Surrogate-model predictions

α-Al2O3, Mn_i defect in the first coordination shell of a single O vacancy by ML-estimated HSE06 (remark: shallow levels aren't counted) → E(+2/+1) − E_VBM 3.69 eV
rutile GeO2 (P42/mnm), complex of one Al atom in place of a host Ge atom and the F_i defect at nearest-neighbour separation by ML-HSE06 → association energy for Al_Ge(-1) + F_i(-1) → Al_Ge–F_i(-2) -0.18 eV
C (Fd-3m), Ni_C bound to a nearest-neighbour C vacancy carrying total charge 0, diamond-cubic by ML-predicted r2SCAN → migration barrier 6.67 eV
zinc-blende ZnS, interstitially diffusing Br carrying total charge +3 by ML-HSE06 → energy barrier for diffusion (excluding formation) 1.22 eV
diamond cubic Si (Fd-3m), first-neighbour pair formed by the W-on-Si substitution and the Te-on-Si substitution by ML-predicted HSE06 → energy gain upon Te_Si(+1) + W_Si(0) → Te_Si–W_Si(+1) 1.2 eV
ZrO2 (P42/nmc), -2 state of the interstitial Si atom, tetragonal by ML-r2SCAN → energy barrier for diffusion (excluding formation) 1.26 eV
4H-SiC, Ag on C's site next to S on C's site by ML-estimated HSE06 → binding energy (positive if they attract) (Ag_C(-3) + S_C(+2) → Ag_C–S_C(-1)) 2.38 eV
zinc-blende GaP, interstitial Be next to interstitial H by surrogate HSE06 → binding energy (Fermi level at the valence band's top) -0.67 eV
rock-salt MgO, nearest-neighbor pair of an Y_Mg substitution and an Al_Mg substitution by surrogate HSE06 (remark: shallow levels aren't counted) → thermodynamic charge transition level (+2/+1) from the valence band 5.97 eV
α-quartz SiO2, +1 state of interstitially diffusing Hf by ML-predicted r2SCAN → migration barrier 1.18 eV
zinc-blende CdTe, Cd-site Nb with an adjacent Cd vacancy [-2] by estimated r2SCAN → migration energy 1.41 eV
polar orthorhombic HfO2, Na atom at an interstitial site beside a K atom at an interstitial site by surrogate HSE06 → binding energy (positive if they attract) (Fermi level at the conduction band's bottom) 0.47 eV
sinoite (Si2N2O), Sb_Si-Sn_Si complex by surrogate HSE06 → complex binding energy, Sb_Si(-1) + Sn_Si(-2) → Sb_Si–Sn_Si(-3) -0.56 eV
ZrSiO4 (I41/amd), C_Si-Mo_Si pair by estimated HSE06 → binding energy (Fermi level at the valence band's top) -0.33 eV
rhombohedral LaAlO3 (R-3c), Ti on Al's site next to a vacancy of O by ML-estimated HSE06 → binding energy at E_F = the valence band's top -0.25 eV
InGaZnO4 (P2/m), V_Zn defect immediately neighbouring a single Ga vacancy, an ordered alloy by surrogate HSE06 → pair binding energy at total charge +1 1.08 eV
HfZrO4 (Pc), Lu on the Zr sublattice next to the Sc-on-Hf substitution, an ordered alloy by ML-estimated HSE06 (remark: shallow levels aren't counted) → transition level for +2/+1 relative to the VBM 0.39 eV
litharge-type SnO, Lu interstitial in the +1 charge state by ML-predicted HSE06 → rate-limiting migration barrier 1.04 eV
CaF2 (Fm-3m), N migration by the interstitial mechanism, fluorite-type, charge +3 by ML-estimated r2SCAN → migration enthalpy 1.01 eV
indium monophosphide (InP), substitutional Te on the P site neighboring the vanadium interstitial by surrogate HSE06 → E_bind ((Te_P–vanadium_i)⁺² from Te_P⁺¹ + vanadium_i⁺¹, positive if bound) -0.2 eV
anatase TiO2, nearest-neighbor pair of Si substituting for O and substitutional Ga on the Ti sublattice by ML-HSE06 → fixed-charge binding energy for Ga_Ti(-1) + Si_O(-2) → Ga_Ti–Si_O(-3) 0.3 eV
Ga2O3, As_O–V_O pair [-1], β-phase by surrogate r2SCAN → migration enthalpy 3.6 eV
cubic BN, In replacing a B atom next to La on the B site by estimated HSE06 (remark: shallow levels aren't counted) → E_C − ε(+2/+1) 5.46 eV
bixbyite Sc2O3, Sr_Sc-V_Sc pair by estimated HSE06 → binding energy, neutral complex from neutral partners 1.49 eV